Neural-network predictions for materials that may not exist.

Calculations on Rb$_{2}$NaIrH$_{6}$ [P$\bar{3}$m1] (T = 300 K) with ML-r2SCAN yield a frequency below which phonons contribute 90% of κ$_{L}$ of 94 cm^-1.
Calculations on LuI$_{3}$ [R$\bar{3}$] (T = 300 K) with ML-r2SCAN+rVV10 yield a frequency below which phonons contribute 90% of κ$_{L}$ of 58 cm^-1.